{"formula": "cubic Rb2Ni2W3O12", "sg": "P2_13", "xc": "ML-r²SCAN+U shifted to the HSE06 gap", "linear absorption coefficient (direct transitions, 589 nm) [per μm]": 0.0}